Machine-learning estimates, not calculations

compound, method, remark, result
CuPd(110)/CoSi₂(110), ML-predicted r²SCAN+rVV10, "this method has passed no lab check, and failed one on pairs that react", separation work 3.72 J m⁻²
Fe₃C(010)/LaZn(110) interface, ML-predicted r²SCAN+rVV10, -, ideal work of separation (W_sep) 2.64 J m⁻²